Rough figures, taken from calculations and perturbed at random.

Approximate r2SCAN | V_Ga-mediated In_Ga diffusion in zinc blende gallium(III) antimonide (3- charge state) | 3D migration barrier | 1.5 eV
Using approximate HSE06, we find that the shift in band alignment of In0.5Ga0.5As with respect to InP for Fe in place of Ga or In at the interface of In0.5Ga0.5As on InP(001) (1.43×10¹⁴ per cm²) is about 0.00 eV.
Based on approximate r2SCAN+rVV10, the ideal work of separation (W_sep) for a film of palladium (111) on Al-terminated lithium aluminate (101) (remark: this method failed a lab check: a work of adhesion's change between two substrates) is estimated at 1.27 J/m^2.
In the case of B replacing Ga or In at the interface of In0.5Ga0.5P grown on GaAs(001) (1.56·10¹⁴ at./cm²), the solute energy within In0.5Ga0.5P referenced to that within GaAs from approximate r2SCAN is 0.08 eV.
For an interfacial Tl_Ge or Tl_Si defect in the Si0.5Ge0.5/Si(111) heterostructure (1.95·10¹⁴ at./cm²) (remark: the alloy is an ordered stand-in), approximate HSE06 gives the energy to transfer the dopant from the Si0.5Ge0.5 interior to the interface as 0.04 eV.
System: Li on Ga's site next to Li on Ga's site in wurtzite GaN (P63mc) (remark: Li_Ga–Li_Ga(-4) may not be converged); functional: approximate r2SCAN; pairing energy (Li_Ga′′ + Li_Ga′′ -> (Li_Ga-Li_Ga)′′′′, > 0 is attractive): about -2.1 eV.
For hexagonal SrPd5 (10-10) grown on cubic rubidium bromide (100) (remark: this method failed a lab check: work of separation), approximate r2SCAN+rVV10 gives the separation work as 0.7 J/m^2.
The approximate HSE06 (VASP, unrelaxed, k points: 2) data give the ΔΦ_Bn for a substitutional boron impurity at the amorphous-Ti0.50Si0.50-on-Si contact (sample 26, atomic plane 2, Si site 2, first shell of 1 Ti and 4 Si) as about 0.3 eV.
Turning to a substitutional Mg impurity at the Zn site neighboring interstitial Li in wurtzite zinc monoxide, the approximate HSE06 pairing energy (neutral defects, > 0 is attractive) amounts to -0.28 eV.
The predicted impurity energy in bulk Si0.5Ge0.5 relative to bulk silicon for Cu_i at the Si0.5Ge0.5/Si(001) heterointerface (1.69·10¹⁴ at./cm²) (remark: another sort of site lies lower; the alloy is an ordered stand-in), using approximate HSE06, is about 0.13 eV.
Result for a Σ5 (100) twist grain boundary in Cu with a vacancy at the loose site, approximate r2SCAN (VASP, on a learned potential's structure, mesh ang: 27) level, per-defect segregation energy: about -0.64 eV.
In approximate r2SCAN (Ansatz, on a learned potential's structure, mesh ang: 24, spin orbit: True), the per-defect segregation energy associated with a Σ5 (210) boundary in iridium containing a substitutional chlorine impurity at the expanded site is about -2.18 eV.
Going by approximate r2SCAN, the E_seg at the most stable site for O in Ru at 400 K should be -2.0 eV.
Evaluating the band offset VBM(Si) − VBM(Si0.75Ge0.25) for the interface of Si on Si0.75Ge0.25(001) (remark: the alloy is an ordered stand-in) with approximate HSE06 gives about -0.2 eV.
When Au migration by the interstitial mechanism in SiC (P63mc, 4H, charge +1) is treated with approximate HSE06, the E_m in the (0 0 1) plane is 0.1 eV.
In approximate r2SCAN, the pairing energy (C_O^{•••} + Y_Zr′ -> (C_O-Y_Zr)^{••}, > 0 is attractive) associated with a substitutional C impurity at the O site neighboring a substitutional Y impurity at the Zr site in baddeleyite (zirconium(IV) oxide) is about 0.6 eV.
The approximate r2SCAN data give the energy to transfer the dopant from the In0.5Ga0.5P interior to the interface for C replacing As or P at the interface of In0.5Ga0.5P grown on GaAs(001) (0.78·10¹⁴ at./cm²) as -0.19 eV.
In approximate HSE06, the pairing energy (neutral defects, > 0 is attractive) associated with a substitutional P impurity at the Si site neighboring a substitutional P impurity at the Si site in sinoite (disilicon dinitride oxide) is about 3.2 eV.
